Neural-network predictions (not first-principles results):

Formula	Functional	Remark	Effective work function [eV]
Re3Pd on amorphous SiO2	ML-DFT-r2SCAN	a learned potential made the glass; this method failed a lab check	4.37
WSi3 on amorphous HfO2	ML-DFT-r2SCAN	a learned potential made the glass; this method failed a lab check	3.89
Rh3Ca on amorphous ZrO2	ML-DFT-r2SCAN	a learned potential made the glass; this method failed a lab check	3.88
CoLu on top of a-ZrO₂	ML-DFT-r2SCAN	a learned potential made the glass; this method failed a lab check	3.60
Sr₃Mo on top of a-HfSiO₄	ML-DFT-r2SCAN	a learned potential made the glass; this method failed a lab check	3.65
crystalline NiN on top of a-ZrO₂	ML-DFT-r2SCAN	a learned potential made the glass; this method failed a lab check	4.33
crystalline Ni3Al on amorphous SiO2	ML-DFT-r2SCAN	a learned potential made the glass; this method failed a lab check	4.55
crystalline MoW on amorphous ZrO2	ML-DFT-r2SCAN	a learned potential made the glass; this method failed a lab check	3.98
Ag₃Ti on top of a-Al₂O₃	ML-DFT-r2SCAN	a learned potential made the glass; this method failed a lab check	3.98
largely disordered HfSr on top of a-HfO₂, with 2 interfacial O atoms per nm²	ML-DFT-r2SCAN	a learned potential made the glass; this method failed a lab check	3.31
CaIr on top of a-ZrO₂	ML-DFT-r2SCAN	a learned potential made the glass; this method failed a lab check	3.59
Sb₃Pb on top of a-SiO₂	ML-DFT-r2SCAN	a learned potential made the glass; this method failed a lab check	4.01
crystalline Cu₃HfN₄ on top of a-Al₂O₃, with 2 interfacial O atoms per nm²	ML-DFT-r2SCAN	a learned potential made the glass; this method failed a lab check	4.33
CoPb on amorphous HfO2	ML-DFT-r2SCAN	a learned potential made the glass; this method failed a lab check	4.21
crystalline Mo₃WN₄ on top of a-ZrO₂	ML-DFT-r2SCAN	a learned potential made the glass; this method failed a lab check	3.99
crystalline MoScN₂ on top of a-Al₂O₃, with 7 interfacial O atoms per nm²	ML-DFT-r2SCAN	a learned potential made the glass; this method failed a lab check	5.15
crystalline W₃ZrN₄ on top of a-HfSiO₄, with 7 interfacial O atoms per nm²	ML-DFT-r2SCAN	a learned potential made the glass; this method failed a lab check	5.21
Au3Pd on amorphous HfO2	ML-DFT-r2SCAN	a learned potential made the glass; this method failed a lab check	4.98
IrTi on top of a-Al₂O₃, with 2 interfacial O atoms per nm²	ML-DFT-r2SCAN	a learned potential made the glass; this method failed a lab check	4.28
largely disordered AlIr on top of a-Al₂O₃	ML-DFT-r2SCAN	a learned potential made the glass; this method failed a lab check	4.32
crystalline IrNi on top of a-Al₂O₃	ML-DFT-r2SCAN	a learned potential made the glass; this method failed a lab check	5.13
Mo₃Zn on top of a-ZrO₂	ML-DFT-r2SCAN	a learned potential made the glass; this method failed a lab check	4.02
Zr₃Ti on top of a-HfO₂	ML-DFT-r2SCAN	a learned potential made the glass; this method failed a lab check	3.54
Ba3Ti on amorphous Al2O3	ML-DFT-r2SCAN	a learned potential made the glass; this method failed a lab check	3.27